Surrogate-model predictions for possibly hypothetical materials (not simulated directly).

Calculations on SiGe (90.625% Ge)/MgS, pseudomorphic on GaP(001) with ML-HSE06+SOC (remark: this method failed a lab check) yield a valence band step from MgS to Si0.09375Ge0.90625 of 2.5 eV.